Learned estimates of DFT results for known or invented materials (not calculations)

crystal  space group  system  theory  remark  result
BaCuSbTe3  P21/m  Te vacancy, in the growth that favours it most  ML-r2SCAN+rVV10 with HSE06 band edges  further charges may be stable  formation energy with the Fermi level at midgap 1.72 eV
SnO2  P42/mnm  O vacancy, in the growth that favours it most  ML-r2SCAN with HSE06 band edges  further charges may be stable  formation energy with the Fermi level at midgap -0.18 eV
orthorhombic Al₂GeO₄F₂  Pnma, No. 62  Au-on-Al substitution (Au_{Al}), under the most favorable growth conditions for the defect  ML-r2SCAN with HSE06 band edges  further charges may be stable  formation energy with the Fermi level at midgap 3.85 eV
monoclinic GaNaTeSe  Cc, No. 9  Ga antisite on the Na site (Ga_{Na}), under the most favorable growth conditions for the defect  ML-r2SCAN+rVV10 with HSE06 band edges  further charges may be stable  formation energy with the Fermi level at midgap 1.35 eV
monoclinic SnPtSr₂O₆  P2₁/c, No. 14  Pt antisite on the Sn site (Pt_{Sn}), under the most favorable growth conditions for the defect  ML-r2SCAN with HSE06 band edges  further charges may be stable  formation energy with the Fermi level at midgap 0.21 eV
Cu2Al2TeS3  C2  interstitial H, in the growth that favours it most  ML-r2SCAN with HSE06 band edges  further charges may be stable  formation energy with the Fermi level at midgap 1.66 eV
hexagonal gallium antimonide  P6₃mc, No. 186  Sb antisite on the Ga site (Sb_{Ga}), under the most favorable growth conditions for the defect  ML-r2SCAN+rVV10 with HSE06 band edges  further charges may be stable  formation energy with the Fermi level at midgap 1.62 eV
Si3N4  Fd-3m  Mn on Si's site, in the growth that favours it most  ML-r2SCAN with HSE06 band edges  further charges may be stable  formation energy with the Fermi level at midgap 2.30 eV
trigonal AlGaN₂  P3m1, No. 156  Mg-on-Al substitution (Mg_{Al}), under the most favorable growth conditions for the defect  ML-r2SCAN with HSE06 band edges  further charges may be stable  formation energy with the Fermi level at midgap 0.58 eV
cubic lithium selenide  Fm-3m, No. 225  Al-on-Li substitution (Al_{Li}), under the most favorable growth conditions for the defect  ML-r2SCAN+rVV10 with HSE06 band edges  further charges may be stable  formation energy with the Fermi level at midgap 0.90 eV
apatite-type SVAP  -  Cl-on-O substitution (Cl_{O}), under the most favorable growth conditions for the defect  ML-r2SCAN with HSE06 band edges  further charges may be stable  formation energy with the Fermi level at midgap 1.16 eV
monoclinic Nb₂Ti₂MgPb₅O₁₅  Cm, No. 8  Mg-site vacancy (V_{Mg}), under the most favorable growth conditions for the defect  ML-r2SCAN with HSE06 band edges  further charges may be stable  formation energy with the Fermi level at midgap 0.29 eV
rhombohedral indium orthoborate  R-3c, No. 167  interstitial H (Hᵢ)  an ML model of the study of a defect (r2SCAN, against HSE06's band edges)  further charges may be stable  ΔEf of the defect at midgap under optimal growth conditions for its formation 0.75 eV
monoclinic In₃AsTeSe₂  Cm, No. 8  In antisite on the As site (In_{As}), under the most favorable growth conditions for the defect  ML-r2SCAN with HSE06 band edges  further charges may be stable  formation energy with the Fermi level at midgap 1.32 eV
monoclinic W₂Cd₂SrCa₃O₁₂  P2, No. 3  Sr-site vacancy (V_{Sr}), under the most favorable growth conditions for the defect  ML-r2SCAN with HSE06 band edges  further charges may be stable  formation energy with the Fermi level at midgap 1.58 eV
SnGeS4  Cmmm  interstitial Ge, in the growth that favours it most  ML-r2SCAN with HSE06 band edges  further charges may be stable  formation energy with the Fermi level at midgap -0.10 eV
InAlN2  Pna21  Sn on In's site  an ML model of the study of a defect (r2SCAN, against HSE06's band edges)  further charges may be stable  ΔEf of the defect at midgap under optimal growth conditions for its formation -0.36 eV
Ag3Cu3As2S8  P1  Ag vacancy, in the growth that favours it most  ML-r2SCAN with HSE06 band edges  further charges may be stable  formation energy with the Fermi level at midgap 0.07 eV
orthorhombic Sr₂BN₂F  Pnma, No. 62  Be-on-B substitution (Be_{B}), under the most favorable growth conditions for the defect  ML-r2SCAN with HSE06 band edges  further charges may be stable  formation energy with the Fermi level at midgap 1.18 eV
orthorhombic Sn₂SiSe₆  Ibam, No. 72  Sr-on-Se substitution (Sr_{Se}), under the most favorable growth conditions for the defect  ML-r2SCAN with HSE06 band edges  further charges may be stable  formation energy with the Fermi level at midgap 1.76 eV
monoclinic InMg₂AgSe₄  Cm, No. 8  P-on-Se substitution (P_{Se}), under the most favorable growth conditions for the defect  ML-r2SCAN+rVV10 with HSE06 band edges  further charges may be stable  formation energy with the Fermi level at midgap 1.34 eV
trigonal Cu₂Mg₂Sr₃P₄  P-3m1, No. 164  interstitial H (Hᵢ), under the most favorable growth conditions for the defect  ML-r2SCAN+rVV10 with HSE06 band edges  further charges may be stable  formation energy with the Fermi level at midgap 0.76 eV
monoclinic BiErSe₃  P2₁/m, No. 11  Bi-site vacancy (V_{Bi}), under the most favorable growth conditions for the defect  ML-r2SCAN+rVV10 with HSE06 band edges  further charges may be stable  formation energy with the Fermi level at midgap 1.17 eV
triclinic Hf₃Eu₄O₁₂  P-1, No. 2  Zr-on-Eu substitution (Zr_{Eu}), under the most favorable growth conditions for the defect  ML-r2SCAN with HSE06 band edges  further charges may be stable  formation energy with the Fermi level at midgap -0.45 eV
Ta2Ga3PO12  P-3  N on Ta's site, in the growth that favours it most  ML-r2SCAN with HSE06 band edges  further charges may be stable  formation energy with the Fermi level at midgap 6.22 eV
triclinic rhenium ditelluride  P-1, No. 2  interstitial H (Hᵢ)  an ML model of the study of a defect (r2SCAN+rVV10, against HSE06's band edges)  further charges may be stable  ΔEf of the defect at midgap under optimal growth conditions for its formation 1.48 eV
monoclinic barium diselenide  C2/c, No. 15  interstitial H (Hᵢ), under the most favorable growth conditions for the defect  ML-r2SCAN+rVV10 with HSE06 band edges  further charges may be stable  formation energy with the Fermi level at midgap 1.37 eV
orthorhombic Ga₂GeO₅  Cmcm, No. 63  N-on-O substitution (N_{O}), under the most favorable growth conditions for the defect  ML-r2SCAN with HSE06 band edges  further charges may be stable  formation energy with the Fermi level at midgap 2.45 eV
orthorhombic HfNaCsS₃  Cmcm, No. 63  Hf-site vacancy (V_{Hf}), under the most favorable growth conditions for the defect  ML-r2SCAN+rVV10 with HSE06 band edges  further charges may be stable  formation energy with the Fermi level at midgap 2.05 eV
cubic IrSbSe  P2₁3, No. 198  As-on-Se substitution (As_{Se}), under the most favorable growth conditions for the defect  ML-r2SCAN with HSE06 band edges  further charges may be stable  formation energy with the Fermi level at midgap 0.35 eV
tetragonal Cu₂La₂Ba₄O₉  P-4n2, No. 118  S-on-O substitution (S_{O}), under the most favorable growth conditions for the defect  ML-r2SCAN+rVV10 with HSE06 band edges  further charges may be stable  formation energy with the Fermi level at midgap 2.26 eV
orthorhombic SnZnAsP  I2₁2₁2₁, No. 24  Se-on-As substitution (Se_{As}), under the most favorable growth conditions for the defect  ML-r2SCAN with HSE06 band edges  further charges may be stable  formation energy with the Fermi level at midgap 0.64 eV